Estimates for ideal, clean interfaces

ML-estimated r²SCAN+rVV10 gives Rb2Te(111) covered by Cu2O(110) a work of separation of 1.1 J/m2. ML-estimated r²SCAN+rVV10 gives Im-3m K(110) on R-3m NaLuS2(10-14) (remark: this method failed a lab check: work of separation) a work of separation of 0.4 J/m2. ML-estimated r²SCAN+rVV10 gives BaSnO3(110) covered by BiSe2(100) a work of separation of 1.3 J/m2. ML-estimated r²SCAN+rVV10 gives Ti8C5(0001) covered by PtSn2(111) a work of separation of 3 J/m2. ML-estimated r²SCAN+rVV10 predicts that GaAs(100) covered by HgI2(001) has a work of separation of 0.2 J/m2. ML-estimated r²SCAN+rVV10 predicts that LiPb(10-11) covered by FeNi3(100) has a work of separation of 2.6 J/m2. ML-estimated r²SCAN+rVV10 gives Mg(0001) in contact with trigonal boria-structured B2O3(01−11) (remark: this method failed a lab check: a work of adhesion's change between two substrates) a work of separation of 0.3 J/m2. ML-estimated r²SCAN+rVV10 gives TmAu(100) covered by NiSi(001) a work of separation of 3.7 J/m2. ML-estimated r²SCAN+rVV10 gives Pt(100) covered by TiH2(101) a work of separation of 4.4 J/m2. ML-estimated r²SCAN+rVV10 gives SiO2(001) [P43212] covered by ZrMo2(100) (remark: this method failed a lab check: work of separation) a work of separation of 3.4 J/m2. ML-estimated r²SCAN+rVV10 predicts that P-3m1 Ta2C(0001) on P63/mmc PdTe(0001) has a work of separation of 3.4 J/m2. ML-estimated r²SCAN+rVV10 predicts that BeSe(100) covered by tetragonal MoO2(100) (remark: this method failed a lab check: work of separation) has a work of separation of 1.5 J/m2. ML-estimated r²SCAN+rVV10 predicts that NbSi2(0001) covered by Mg(0001) has a work of separation of 2 J/m2. ML-estimated r²SCAN+rVV10 gives Pt(110) covered by MoB2(01-12) a work of separation of 4.3 J/m2. ML-estimated r²SCAN+rVV10 gives TiRe(110) covered by YAg(111) a work of separation of 3.2 J/m2. ML-estimated r²SCAN+rVV10 gives SrTl(110) covered by tetragonal YSi2(001) a work of separation of 1.5 J/m2.